Estimates for ideal, clean interfaces

* marcasite-type CuSe2(010) deposited on trigonal Zr5Te6(11-20): ML-r2SCAN+rVV10 ideal work of separation (W_sep) 1.51 J m-2
* hexagonal V2AlC(10-10) deposited on hexagonal WSe2(0001): ML-r2SCAN+rVV10 (remark: this method failed a lab check: work of separation) ideal work of separation (W_sep) 0.5 J m-2
* cubic ThN(110) deposited on orthorhombic YF3(010): ML-r2SCAN+rVV10 (remark: this method failed a lab check: work of separation) ideal work of separation (W_sep) 0.85 J m-2
* orthorhombic YGe3(001) deposited on fcc Ac(100): ML-r2SCAN+rVV10 ideal work of separation (W_sep) 2.17 J m-2
* orthorhombic PtSi(100) deposited on antiperovskite K3OI(100): ML-r2SCAN+rVV10 (remark: this method failed a lab check: work of separation) ideal work of separation (W_sep) 2.17 J m-2
* P63/mmc ScTe(10-10) on R-3m Ge4As2Te7(0001): ML-r2SCAN+rVV10 (remark: this method failed a lab check: work of separation) ideal work of separation (W_sep) 0.32 J m-2
* MAX-phase V2GaC(0001) deposited on tetragonal Zr2Ni(211): ML-r2SCAN+rVV10 ideal work of separation (W_sep) 4.19 J m-2
* hexagonal Nb5N6(0001) deposited on cubic PrB6(111): ML-r2SCAN+rVV10 ideal work of separation (W_sep) 1.93 J m-2
* Pd(111)–SrO(110) (rock salt type) interface: ML-r2SCAN+rVV10 (remark: this method failed a lab check: a work of adhesion's change between two substrates) separation work 1.57 J m-2
* orthorhombic Ti3B4(001) deposited on tetragonal Cr5B3(101): ML-r2SCAN+rVV10 ideal work of separation (W_sep) 4.65 J m-2
* Hf(0001)–HfC(110) (rock salt type) interface: ML-r2SCAN+rVV10 (remark: this method has passed no lab check, and failed one on pairs that react) separation work 4.74 J m-2
* P6/mmm TaB2(0001) on P63/mmc RhTe(10-10): ML-r2SCAN+rVV10 ideal work of separation (W_sep) 3.57 J m-2
* Al(111)–LaPO4(001) (monazite type) interface: ML-r2SCAN+rVV10 (remark: this method failed a lab check: a work of adhesion's change between two substrates) separation work 0.74 J m-2
* orthorhombic IrGe(001) deposited on tetragonal TaP(103): ML-r2SCAN+rVV10 ideal work of separation (W_sep) 2.22 J m-2
* AuCu3-type TmIn3(111) deposited on cubic GaN(111)A: ML-r2SCAN+rVV10 (remark: this method failed a lab check: work of separation) ideal work of separation (W_sep) 3.07 J m-2
* δ-Ni2Si(101) deposited on orthorhombic Ag5SbS4(110): ML-r2SCAN+rVV10 (remark: this method failed a lab check: work of separation) ideal work of separation (W_sep) 1.87 J m-2